Calculated results with some random noise added

A complex of Cl on the C site and P on the Si site in 4H-SiC was studied in approximate HSE06, where its transition level above valence band (+3/+2) equals 1.11 eV. Within approximate HSE06, the C_O substitutional defect and a single In atom replacing Hf side by side in monoclinic HfO2 (remark: the host may rearrange around C_O–In_Hf(+2)) is found to have a +2/0 ionization level above the VBM of 3.44 eV. The Si_B substitutional defect paired with Al occupying one B site at nearest-neighbour distance in hexagonal BN was studied in approximate HSE06, where its fixed-charge binding energy (q = -1) equals 1.07 eV. A vacancy left by a missing O atom with the La-on-Hf substitution as its nearest neighbour in Hf0.5Zr0.5O2 in hafnia's polar orthorhombic form, with Hf and Zr in alternate (001) planes was studied in approximate HSE06, where its distance of the -2/-3 level below the conduction band equals 0.45 eV. P substituting for Se paired with a Se vacancy in 2H-WSe2 (P63/mmc) was studied in approximate HSE06 (remark: at or just beyond a band edge in HSE06), where its transition level above valence band (+1/0) equals -0.16 eV. Within approximate HSE06, Zr on the Si sublattice as a nearest neighbour of Na at an interstitial site in α-quartz SiO2 (P3221) is found to have an energy released by the reaction Zr_Si(0) + Na_i(+1) → Zr_Si–Na_i(+1) of -0.03 eV. A complex of Y occupying one Zr site and Ca substituting for Zr at nearest-neighbour separation in monoclinic ZrO2 was studied in approximate HSE06 (remark: the host may rearrange around Ca_Zr–Y_Zr(-1)), where its ε(-1/-3) measured down from the conduction band edge equals 3.71 eV. Within approximate HSE06, a vacancy of La next to a vacancy of O in rhombohedral LaAlO3 is found to have a binding energy for v_La(-1) + v_O(+2) → v_La–v_O(+1) of 0.92 eV. Sc on Ga's site next to interstitial F in wurtzite GaN was studied in approximate HSE06 (remark: Sc_Ga–F_i can rearrange into a lower defect; F_i can rearrange into a lower defect), where its association energy for Sc_Ga(0) + F_i(-1) → Sc_Ga–F_i(-1) equals 0.04 eV. An extra, interstitial F atom in CaF2 (Fm-3m) was studied in approximate HSE06, where its transition level above valence band (0/-1) equals 1.79 eV. Au on interstitial sites with charge +1 in Al2O3 (R-3c) (corundum) was studied in approximate HSE06, where its long-range migration barrier (in all three dimensions) equals 1.55 eV. The Ag interstitial in the +1 charge state in Ge (diamond-cubic) was studied in approximate r2SCAN, where its migration barrier (in all three dimensions) equals 0.66 eV. Within approximate HSE06, O on the N sublattice as a nearest neighbour of S at a site normally held by N in w-AlN is found to have a reaction energy gain for O_N(+1) + S_N(+1) → O_N–S_N(+2) of -0.15 eV. Zn on Ga's site next to a vacancy of Ga in crystalline InGaZnO4, with Ga and Zn ordered in rows was studied in approximate HSE06 (remark: the host may rearrange around Zn_Ga–v_Ga(0); the host may rearrange around Zn_Ga–v_Ga(-1)), where its 0/-1 thermodynamic level (from VBM) equals 1.86 eV. Within approximate r2SCAN, the +1 state of Br in interstitial configuration in quartz-type GeO2 is found to have a migration barrier (along [0 0 1]) of 0.72 eV. C interstitial with charge +4 in rutile SnO2 was studied in approximate r2SCAN, where its rate-limiting migration barrier (along [0 0 1]) equals 0.64 eV.